Estimates for ideal, clean interfaces

Calculations on the Fm-3m MgSe(100)/Fm-3m CaO(100) interface with ML-predicted r2SCAN+rVV10 yield an interfacial work of separation of 0.56 J m-2.
With ML-predicted r2SCAN+rVV10, we obtain for the P6/mmm BaAg5(10-10)/P42/mnm CoF2(101) interface (remark: this method failed a lab check: work of separation) an interfacial work of separation of 1.15 J m-2.
With ML-predicted r2SCAN+rVV10, we obtain for the Pm-3m Ti3InN(110)/Pm-3m YbIn(100) interface an interfacial work of separation of 3.02 J m-2.
Calculations on the I41/a CaWO4(112)/R-3m YOF(01-12) interface with ML-predicted r2SCAN+rVV10 yield an interfacial work of separation of 1.12 J m-2.